Approximate values from a learned model for possibly hypothetical materials (not calculations).

When SnIn5(10-11) [R32, rhombohedral] is calculated with ML-r2SCAN+rVV10, the work function Φ is 4.1 eV. We ran ML-r2SCAN+rVV10 on Ni2CaSr3(2 0 -1) [C2/m, monoclinic] and found that its work function Φ is 2.7 eV.